These calculated values have been blurred a little, so none is exact

Task: estimate the approximate HSE06 result for Nb occupying one Hf site and substitutional Lu on the Hf site on neighbouring sites in monoclinic HfO2.
Answer: binding energy of the -2 complex -0.27 eV

Q: What does approximate HSE06 give for B on Mg's site next to Ti on Mg's site in rock-salt MgO (remark: B_Mg–Ti_Mg can rearrange into a lower defect)?
A: The energy lowering upon pairing, B_Mg(+1) + Ti_Mg(0) → B_Mg–Ti_Mg(+1) is 0.29 eV.

Q: What does approximate HSE06 give for C on N's site next to Zn on Al's site in 2H-AlN?
A: The pair binding energy for a Fermi level at the conduction band's bottom is -0.71 eV.

Task: estimate the approximate HSE06 result for substitutional sulfur on the arsenic sublattice next to silicon in place of one arsenic atom in ZB GaAs.
Answer: binding energy with the Fermi level at mid-gap 0.4 eV

Q: What does approximate HSE06 give for substitutional Ti on the In site as a nearest neighbour of a single O vacancy in cubic In2O3?
A: The complex binding energy with E_F at mid-gap is -0.11 eV.

Task: estimate the approximate HSE06 result for a complex of Sn on the Si site and a Cl_i interstitial in silicon.
Answer: binding energy, neutral complex from neutral partners 0.21 eV

Task: estimate the approximate HSE06 result for Se at a site normally held by S directly beside a single Mo vacancy in molybdenite (MoS2) (P63/mmc).
Answer: binding energy for Se_S(0) + v_Mo(-1) → Se_S–v_Mo(-1) -0.1 eV

Task: estimate the approximate HSE06 result for a nearest-neighbor pair of interstitial H and substitutional Si on the C sublattice in 4H-SiC (P63mc).
Answer: binding energy of the complex formed via Si_C(0) + H_i(-1) → Si_C–H_i(-1) 0.45 eV

Q: What does approximate HSE06 give for Si on Y's site next to interstitial O in bixbyite Y2O3?
A: The energy lowering upon pairing, Si_Y(-1) + O_i(-2) → Si_Y–O_i(-3) is -0.31 eV.

Task: estimate the approximate HSE06 result for Li substituting for Zn adjacent to S at a site normally held by O in wurtzite ZnO (remark: Li_Zn probably holds its hole too weakly here; the host may rearrange around S_O(+2)).
Answer: binding energy of the +1 complex 1.79 eV

Task: estimate the approximate HSE06 result for the Y-on-Al substitution paired with O at an interstitial site at nearest-neighbour distance in α-Al2O3 (remark: the host may rearrange around O_i(+2)).
Answer: binding energy evaluated at the valence band's top 0.39 eV

Task: estimate the approximate HSE06 result for an empty B lattice site as a nearest neighbour of a vacant As site in c-BAs (remark: v_As–v_B(-1) can rearrange into a lower defect; v_As–v_B can rearrange into a lower defect; v_As(0) can rearrange into a lower defect).
Answer: binding energy for E_F pinned at mid-gap 2.97 eV

Q: What does approximate HSE06 give for As on N's site next to interstitial H in wurtzite GaN?
A: The reaction energy gain for As_N(0) + H_i(-1) → As_N–H_i(-1) is 0.51 eV.

Task: estimate the approximate HSE06 result for the V_Ge-Li_i pair in diamond-cubic Ge (Fd-3m) (remark: the atom fills the vacancy).
Answer: complex binding energy for total charge -2 1.19 eV

Q: What does approximate HSE06 give for Ge on Zr's site next to Sr on Zr's site in monoclinic ZrO2 (remark: the host may rearrange around Ge_Zr–Sr_Zr(+1); a lower state of Ge_Zr–Sr_Zr(+1) may be missing; the host may rearrange around Sr_Zr(0))?
A: The binding energy for Ge_Zr(+1) + Sr_Zr(0) → Ge_Zr–Sr_Zr(+1) is 1.1 eV.

Q: What does approximate HSE06 give for a nearest-neighbor pair of a H atom at an interstitial site and a H interstitial in crystalline InGaZnO4, with Ga and Zn ordered in rows?
A: The energy lowering upon pairing, H_i(+1) + H_i(+1) → H_i–H_i(+2) is -0.31 eV.

Task: estimate the approximate HSE06 result for aluminum replacing a hafnium atom next to lanthanum on the zirconium site in Hf0.5Zr0.5O2 in hafnia's polar orthorhombic form, with Hf and Zr in alternate (001) planes (remark: Al_Hf–La_Zr(0) can rearrange into a lower defect; the host may rearrange around Al_Hf–La_Zr(0); Al_Hf–La_Zr can rearrange into a lower defect).
Answer: binding energy (positive if they attract) (Al_Hf(0) + La_Zr(0) → Al_Hf–La_Zr(0)) 1.06 eV

Q: What does approximate HSE06 give for Se on the P site paired with a Zn_In substitution in zinc-blende InP?
A: The binding energy evaluated at the valence band's top is 0.59 eV.

Task: estimate the approximate HSE06 result for Hf on Al's site next to Sr on La's site in rhombohedral LaAlO3 (R-3c).
Answer: fixed-charge binding energy for Hf_Al(+1) + Sr_La(-1) → Hf_Al–Sr_La(0) -0.08 eV

Q: What does approximate HSE06 give for a single Ti vacancy adjacent to substitutional F on the O site in anatase TiO2 (remark: the host may rearrange around F_O–v_Ti(0); the host may rearrange around v_Ti(0))?
A: The binding energy (positive if they attract) (between neutral defects) is 1.62 eV.

Task: estimate the approximate HSE06 result for a vacancy on the carbon site paired with a hydrogen interstitial in cubic diamond (C).
Answer: fixed-charge binding energy (q = -2) 5.64 eV

Q: What does approximate HSE06 give for a C_Si substitution paired with Zr at a Si site in alpha-quartz SiO2 (P3221)?
A: The pair binding energy for a Fermi level at the valence band's top is 0.68 eV.

Task: estimate the approximate HSE06 result for a N vacancy beside a B_Si substitution in sinoite (Si2N2O) (remark: B_Si–v_N can rearrange into a lower defect; v_N(0) can rearrange into a lower defect; v_N can rearrange into a lower defect).
Answer: neutral-state association energy 4.82 eV

Q: What does approximate HSE06 give for one Ag atom in place of a host Zn atom as a nearest neighbour of the Zn vacancy in zinc-blende ZnS (remark: Ag_Zn–v_Zn(+1) can rearrange into a lower defect; the host may rearrange around Ag_Zn–v_Zn(+1); Ag_Zn–v_Zn can rearrange into a lower defect; the host may rearrange around v_Zn(+1))?
A: The complex binding energy with E_F at the valence band's top is 0.42 eV.